the In0.5Al0.5As/MgS0.125Se0.75Te0.125 interface (substrate: Zn0.375Cd0.625Se(001)) was studied in ML-HSE06+SOC (remark: this method failed a lab check), where its valence band offset (In0.5Al0.5As relative to MgS0.125Se0.75Te0.125) equals 1.20 eV.
the In0.0625Al0.9375P0.9375Sb0.0625/In0.1875Al0.25Ga0.5625As interface (substrate: AlAs0.75Sb0.25(001)) was studied in ML-HSE06+SOC (remark: this method failed a lab check), where its valence band offset (In0.0625Al0.9375P0.9375Sb0.0625 relative to In0.1875Al0.25Ga0.5625As) equals -0.42 eV.
Within ML-HSE06+SOC, the Zn0.25Cd0.75S0.5Te0.5/In0.75Al0.25As0.5625P0.4375 interface (substrate: GaSb(001)) (remark: this method failed a lab check) is found to have a valence band offset (Zn0.25Cd0.75S0.5Te0.5 relative to In0.75Al0.25As0.5625P0.4375) of -0.30 eV.
the In0.5Al0.5As/MgSe interface (substrate: InAs(001)) was studied in ML-HSE06+SOC (remark: this method failed a lab check), where its valence band offset (In0.5Al0.5As relative to MgSe) equals 1.59 eV.
Within ML-HSE06+SOC, the InP/In0.4375Ga0.5625As0.875P0.125 interface (substrate: InP(001)) (remark: this method failed a lab check) is found to have a valence band offset (InP relative to In0.4375Ga0.5625As0.875P0.125) of -0.44 eV.
the In0.1875Al0.125Ga0.6875As0.375P0.625/Zn0.6875Mg0.3125S0.5625Se0.4375 interface (substrate: GaAs(110)) was studied in ML-HSE06+SOC (remark: this method failed a lab check), where its valence band offset (In0.1875Al0.125Ga0.6875As0.375P0.625 relative to Zn0.6875Mg0.3125S0.5625Se0.4375) equals 1.23 eV.
Within ML-HSE06+SOC, Al0.5625Ga0.4375Sb/In0.375Al0.625As0.4375Sb0.5625 on GaSb(001) (remark: this method failed a lab check) is found to have a valence band offset (Al0.5625Ga0.4375Sb relative to In0.375Al0.625As0.4375Sb0.5625) of 0.26 eV.
the Si0.65625Ge0.28125Sn0.0625/Si interface (substrate: Ge(001)) was studied in ML-HSE06+SOC (remark: this method failed a lab check), where its valence band offset (Si0.65625Ge0.28125Sn0.0625 relative to Si) equals 0.17 eV.
Within ML-HSE06+SOC, In0.5Ga0.5P/Si0.6875Ge0.3125 on GaAs(001) (remark: this method failed a lab check) is found to have a valence band offset (In0.5Ga0.5P relative to Si0.6875Ge0.3125) of -0.50 eV.
Zn0.6875Cd0.3125Se0.8125Te0.1875/In0.25Al0.75As0.25Sb0.75 on InP(001) was studied in ML-HSE06+SOC (remark: this method failed a lab check), where its valence band offset (Zn0.6875Cd0.3125Se0.8125Te0.1875 relative to In0.25Al0.75As0.25Sb0.75) equals -1.09 eV.
the InAs0.4375P0.5625/In0.0625Al0.9375As0.5P0.5 interface (substrate: GaAs(110)) was studied in ML-HSE06+SOC (remark: this method failed a lab check), where its valence band offset (InAs0.4375P0.5625 relative to In0.0625Al0.9375As0.5P0.5) equals 0.77 eV.
Zn0.5Cd0.5Se/GaAs0.3125Sb0.6875 on InP(001) was studied in ML-HSE06+SOC (remark: this method failed a lab check), where its valence band offset (Zn0.5Cd0.5Se relative to GaAs0.3125Sb0.6875) equals -1.43 eV.
the In0.125Al0.6875Ga0.1875N/Al0.5Ga0.5N interface (substrate: GaN(0001)) was studied in ML-HSE06+SOC (remark: this method failed a lab check), where its valence band offset (In0.125Al0.6875Ga0.1875N relative to Al0.5Ga0.5N) equals -0.02 eV.
Within ML-HSE06+SOC, the InAs0.75P0.25/In0.375Al0.25Ga0.375As interface (substrate: InP(001)) (remark: this method failed a lab check) is found to have a valence band offset (InAs0.75P0.25 relative to In0.375Al0.25Ga0.375As) of 0.11 eV.
the In0.6875Al0.0625Ga0.25P/ZnSe interface (substrate: In0.96Ga0.04P(001)) was studied in ML-HSE06+SOC (remark: this method failed a lab check), where its valence band offset (In0.6875Al0.0625Ga0.25P relative to ZnSe) equals 0.31 eV.
Within ML-HSE06+SOC, the In0.6875Al0.3125P/AlAs0.0625P0.9375 interface (substrate: Al0.75Ga0.25P(001)) (remark: this method failed a lab check) is found to have a valence band offset (In0.6875Al0.3125P relative to AlAs0.0625P0.9375) of 0.63 eV.